A fitted model's guesses for known or invented materials (not first-principles results).

With ML-r²SCAN, we obtain for Rb₂Sr₆CuTa₃Nb₆O₃₀ in P2/m a shear modulus of 44.8 GPa.